Surrogate-model predictions

estimated r²SCAN+rVV10 gives Pm-3m YbIn(111) on Pnma PtGe(011) an interface separation energy of 2.2 J m-2. estimated r²SCAN+rVV10 gives tetragonal Nb5Se4(110) on a cubic HfC(100) substrate an interface separation energy of 1.5 J m-2. estimated r²SCAN+rVV10 predicts that cubic Ni3Ge(100) on a tetragonal LaOF(001) substrate (remark: this method failed a lab check: work of separation) has an interface separation energy of 1.1 J m-2. estimated r²SCAN+rVV10 predicts that orthorhombic Ti2Se(110) on a cubic Ge(111) substrate (remark: this method failed a lab check: work of separation) has an interface separation energy of 2.7 J m-2. estimated r²SCAN+rVV10 predicts that orthorhombic NiGe(001) on a TiSi2(021) [Cmcm] substrate has an interface separation energy of 2.7 J m-2. estimated r²SCAN+rVV10 predicts that trigonal Ta2N(10-10) on a cubic Pb(110) substrate has an interface separation energy of 2.1 J m-2. estimated r²SCAN+rVV10 predicts that monoclinic Hf2Te(100) on an orthorhombic TiB(001) substrate has an interface separation energy of 2.4 J m-2. estimated r²SCAN+rVV10 predicts that Pm-3m KZnF3(100) on Fm-3m BaO(100) has an interface separation energy of 1.9 J m-2. estimated r²SCAN+rVV10 gives tetragonal Hf5Te4(100) on a cubic Nb3Pt(110) substrate an interface separation energy of 2.4 J m-2. estimated r²SCAN+rVV10 gives P6/mmm BaAg5(0001) on P6/mmm SrAg5(0001) an interface separation energy of 2.1 J m-2. estimated r²SCAN+rVV10 predicts that cubic BaSe(100) on a rhombohedral GaBO3(10-11) substrate has an interface separation energy of 1.1 J m-2. estimated r²SCAN+rVV10 gives hexagonal PbI2(0001) [4H polytype] on a cubic GaAs(111)B substrate an interface separation energy of 0.2 J m-2.